ML estimates for known or invented materials

ML-r2SCAN gives Sr2LaFeReO7 (space group Amm2) a D(E_F) with spin-orbit interaction of 0.10 per eV per atom. ML-r2SCAN predicts that Pd3Co7 (space group Immm) has a D(E_F) with spin-orbit interaction of 0.8 per eV per atom.